These calculated values have been blurred a little, so none is exact

approximate HSE06 gives a single Sr atom replacing Hf next to Zr at a site normally held by Hf in monoclinic HfO2 a (0/-1) level measured from the valence band maximum of 0.91 eV.